Machine-learning estimates, not calculations

* Im-3m Fe(100) on P63/mcm Mn5Ge3(10-10): ML-r²SCAN+rVV10 work of separation 3.35 J/m²
* Sb(0001) on Co-ended CoSi(111) (FeSi structure): ML-r²SCAN+rVV10 (remark: this method has passed no lab check, and failed one on pairs that react) work of separation 1.02 J/m²
* Y<sub>2</sub>C(0001)/LiO(10-10): ML-r²SCAN+rVV10 (remark: this method failed a lab check: work of separation) work of separation 5.56 J/m²
* Al(001) on CoSi2(111) (fluorite structure): ML-r²SCAN+rVV10 (remark: this method has passed no lab check, and failed one on pairs that react) work of separation 2.39 J/m²
* cubic C(100)/Y<sub>2</sub>Ti<sub>2</sub>O<sub>7</sub>(100): ML-r²SCAN+rVV10 work of separation 1.67 J/m²
* CdZnTe<sub>2</sub>(100) [zincblende (110)]/GaSb(110): ML-r²SCAN+rVV10 work of separation 1.02 J/m²
* Er(0001)/CuTe(001): ML-r²SCAN+rVV10 work of separation 2.23 J/m²
* Ni<sub>3</sub>N(0001)/InSe(0001) (P-6m2): ML-r²SCAN+rVV10 (remark: this method failed a lab check: work of separation) work of separation 1.23 J/m²